Estimated by a model fitted to DFT

Formula, Theory, Interface separation energy [J/m^2]
Ag₂O₃ (010) [Fdd2]/SrBi₂O₄ (100) [C2/m] junction, ML-estimated r2SCAN+rVV10, 1